Approximate values from a learned model for known or invented materials (not first-principles results)

Na vacancy in NaCuO (space group Fmm2) (in the growth that favours it most) was studied in ML-r2SCAN with HSE06 band edges (remark: further charges may be stable), where its defect formation energy E^f for a mid-gap Fermi level equals 0.45 eV.
Within ML-r2SCAN with HSE06 band edges, Cl on O's site in Bi2Mo3O12 (space group P21/c) (in the growth that favours it most) (remark: further charges may be stable) is found to have a defect formation energy E^f for a mid-gap Fermi level of 0.50 eV.
A Zn atom occupying a Sb lattice site (Zn_Sb) in ordered GaSb₀.₂₅As₀.₇₅ (space group No. 215) (growth conditions giving the lowest defect formation energy) was studied in ML-r2SCAN+rVV10 with HSE06 band edges (remark: further charges may be stable), where its defect formation energy E^f for a mid-gap Fermi level equals 0.68 eV.
A F atom occupying a S lattice site (F_S) in scandium(III) sulfide (space group No. 70) (growth conditions giving the lowest defect formation energy) was studied in ML-r2SCAN with HSE06 band edges (remark: further charges may be stable), where its defect formation energy E^f for a mid-gap Fermi level equals 0.13 eV.
Within ML-r2SCAN with HSE06 band edges, V on Sn's site in Sc2Mn6Sn3S3O24 (space group Pc) (in the growth that favours it most) (remark: further charges may be stable) is found to have a defect formation energy E^f for a mid-gap Fermi level of 0.39 eV.
A H interstitial (Hᵢ) in AlMnGd₃S₇ (space group No. 173) (growth conditions giving the lowest defect formation energy) was studied in ML-r2SCAN+rVV10 with HSE06 band edges (remark: further charges may be stable), where its defect formation energy E^f for a mid-gap Fermi level equals 1.69 eV.
A Ba atom occupying a Rb lattice site (Ba_Rb) in TcRb₃O₃ (space group No. 63) (growth conditions giving the lowest defect formation energy) was studied in ML-r2SCAN with HSE06 band edges (remark: further charges may be stable), where its defect formation energy E^f for a mid-gap Fermi level equals 0.47 eV.
Within ML-r2SCAN with HSE06 band edges, a Cl atom occupying an O lattice site (Cl_O) in Al₂SiO₅ (space group No. 2) (growth conditions giving the lowest defect formation energy) (remark: further charges may be stable) is found to have a defect formation energy E^f for a mid-gap Fermi level of 2.83 eV.
A La atom occupying a Ba lattice site (La_Ba) in barium orthosilicate (space group No. 14) (growth conditions giving the lowest defect formation energy) was studied in ML-r2SCAN with HSE06 band edges (remark: further charges may be stable), where its defect formation energy E^f for a mid-gap Fermi level equals -0.91 eV.
Within ML-r2SCAN with HSE06 band edges, a F self-interstitial (Fᵢ) in fluorite-type cobalt(II) fluoride (growth conditions giving the lowest defect formation energy) (remark: further charges may be stable) is found to have a defect formation energy E^f for a mid-gap Fermi level of 0.64 eV.
Within an ML model of the study of a defect (r2SCAN, against HSE06's band edges), a Nd atom occupying a Na lattice site (Nd_Na) in WMgNa₄O₆ (space group No. 5) (remark: further charges may be stable) is found to have a defect formation energy for a midgap Fermi level, minimized over the allowed atomic chemical potentials of -1.08 eV.
A S interstitial (Sᵢ) in W₃Bi₂O₁₂ (space group No. 14) was studied in an ML model of the study of a defect (r2SCAN, against HSE06's band edges) (remark: further charges may be stable), where its defect formation energy for a midgap Fermi level, minimized over the allowed atomic chemical potentials equals 1.63 eV.
N on the C site (N_C) in C₇H₁₀NO₅P (space group No. 2) (growth conditions giving the lowest defect formation energy) was studied in ML-r2SCAN with HSE06 band edges (remark: further charges may be stable), where its defect formation energy E^f for a mid-gap Fermi level equals 1.57 eV.
A Sn atom occupying an In lattice site (Sn_In) in indium phosphide (space group No. 216) (growth conditions giving the lowest defect formation energy) was studied in ML-r2SCAN+rVV10 with HSE06 band edges (remark: further charges may be stable), where its defect formation energy E^f for a mid-gap Fermi level equals -0.08 eV.
Within ML-r2SCAN+rVV10 with HSE06 band edges, a Ga atom occupying a Si lattice site (Ga_Si) in AuAc₃SiSe₇ (space group No. 173) (growth conditions giving the lowest defect formation energy) (remark: further charges may be stable) is found to have a defect formation energy E^f for a mid-gap Fermi level of -0.46 eV.
An Ir atom occupying a Rh lattice site (Ir_Rh) in RhSc₃O₆ (space group No. 148) was studied in an ML model of the study of a defect (r2SCAN, against HSE06's band edges, with one trapped carrier's self-interaction removed) (remark: further charges may be stable), where its defect formation energy for a midgap Fermi level, minimized over the allowed atomic chemical potentials equals 0.61 eV.
A P self-interstitial (Pᵢ) in Ca₂BaP₂ (space group No. 164) (growth conditions giving the lowest defect formation energy) was studied in ML-r2SCAN+rVV10 with HSE06 band edges (remark: further charges may be stable), where its defect formation energy E^f for a mid-gap Fermi level equals 1.96 eV.
A missing K atom (V_K) in ZnMgK₂P₂ (space group No. 72) (growth conditions giving the lowest defect formation energy) was studied in ML-r2SCAN with HSE06 band edges (remark: further charges may be stable), where its defect formation energy E^f for a mid-gap Fermi level equals 0.16 eV.
A F atom occupying an O lattice site (F_O) in sodium plumbite (space group No. 2) was studied in an ML model of the study of a defect (r2SCAN, against HSE06's band edges, with one trapped carrier's self-interaction removed) (remark: further charges may be stable), where its defect formation energy for a midgap Fermi level, minimized over the allowed atomic chemical potentials equals 0.52 eV.
Within ML-r2SCAN with HSE06 band edges, an Al interstitial (Alᵢ) in zirconium silicate (space group No. 141) (growth conditions giving the lowest defect formation energy) (remark: further charges may be stable) is found to have a defect formation energy E^f for a mid-gap Fermi level of 1.41 eV.
A C atom occupying a N lattice site (C_N) in AlLiSi₂N₄ (space group No. 61) was studied in an ML model of the study of a defect (r2SCAN, against HSE06's band edges, with one trapped carrier's self-interaction removed) (remark: further charges may be stable), where its defect formation energy for a midgap Fermi level, minimized over the allowed atomic chemical potentials equals 1.31 eV.
Within ML-r2SCAN+rVV10 with HSE06 band edges, an O atom occupying a Se lattice site (O_Se) in lead selenide (space group No. 225) (growth conditions giving the lowest defect formation energy) (remark: further charges may be stable) is found to have a defect formation energy E^f for a mid-gap Fermi level of 0.91 eV.
Within ML-r2SCAN with HSE06 band edges, a terbium substitutional on indium in InTaO<sub>4</sub> (space group No. 15) (at the chemical potential limit most favorable to the defect) (remark: further charges may be stable) is found to have a defect formation energy E^f for a mid-gap Fermi level of 0.20 eV.
Si vacancy in Bi2SiSe5 (space group P-1) (in the growth that favours it most) was studied in ML-r2SCAN+rVV10 with HSE06 band edges (remark: further charges may be stable), where its defect formation energy E^f for a mid-gap Fermi level equals 0.93 eV.